A fitted model's guesses for known or invented materials

[ML-r2SCAN] Fe10Sb24Te58S8 glass (remark: a learned potential made the glass): low-frequency dielectric constant = 37.3